Estimated by a model fitted to DFT

| compound | space group | case | method | result |
|---|---|---|---|---|
| polar orthorhombic HfO2 | - | I_O-Cu_i complex | ML-estimated HSE06 | neutral-state association energy 1.49 eV |
| α-quartz SiO2 | P3221 | nearest-neighbor pair of a potassium interstitial and iodine on the oxygen site | ML-estimated HSE06 | binding energy (positive if they attract) (I_O(+1) + K_i(-1) → I_O–K_i(0)) 2.9 eV |